{"compound": "melt-quenched amorphous TiO₂-Nb₂O₅ (molar ratio 70.1:29.9)", "method": "ML-r2SCAN+rVV10", "remark": "a learned potential made the glass", "energy of formation ΔEf [eV per atom]": -3.07}
{"compound": "Sr₃Pd₂As₄", "space_group": "C2/m", "method": "ML-r2SCAN", "incompressibility [GPa]": 64}
{"compound": "MgCr₂V₂S₈", "space_group": "Imm2", "method": "ML-r2SCAN", "ion-clamped dielectric constant (r²SCAN)": 10.7}
{"compound": "Mn7GaN2", "space_group": "P4/mmm", "system": "(104) surface", "method": "ML-r2SCAN", "surface energy per unit area [J/m²]": 1.42}
{"compound": "NiRuInAl", "space_group": "F4̄3m", "method": "ML-r2SCAN", "E_f [eV per atom]": -0.35}
{"compound": "CsK5Ru2O9", "space_group": "Pnma", "method": "ML-r2SCAN", "average electron effective mass [m_0]": 24.1}
{"compound": "ScMgZn11", "space_group": "Fmmm", "method": "ML-r2SCAN", "shear modulus of elasticity [GPa]": 51}
{"compound": "Ba8RhN2", "space_group": "C2/m", "system": "(10-1) surface", "method": "ML-r2SCAN+rVV10", "surface energy per unit area [J/m²]": 0.28}
{"compound": "Mo₅Si₃/AlSb(001) Schottky junction", "method": "ML-r2SCAN", "interfacial energy per unit area (γ_int) [J/m²]": 1.55}
{"compound": "CaPb₂O₂Cl₂", "space_group": "C2/m", "method": "ML-HSE06", "estimated electronic band gap [eV]": 3.60}
{"compound": "NiB/InAlP₂(110) Schottky junction", "method": "ML-r2SCAN with HSE06 band edges", "remark": "this method failed a lab check", "n-type Schottky barrier height [eV]": 1.05}
{"compound": "Ni(111)–single-layer Bi₂Te₃ interface", "method": "ML-r2SCAN+rVV10 with HSE06 band edges", "remark": "this method failed a lab check", "n-type Schottky barrier height [eV]": -0.73}
{"compound": "Mo(110)/Ni₂Si(210) (Co2Si structure) interface", "method": "ML-r2SCAN+rVV10", "remark": "this method failed a lab check", "interfacial work of separation [J/m²]": 4.59}
{"compound": "YNi4Zn", "space_group": "F-43m", "method": "ML-r2SCAN", "estimated electronic band gap [eV]": 0.00}
{"compound": "Fe2RhIr", "space_group": "P4/mmm", "method": "ML-r2SCAN", "bare plasma frequency ωpl [eV]": 4.04}
{"compound": "ZrC", "space_group": "Fm3̄m", "method": "ML-r2SCAN, quasi-harmonic to first order", "direction-averaged linear expansion coefficient αL(300 K) computed with the r2SCAN functional [×10⁻⁶ K⁻¹]": 5.7}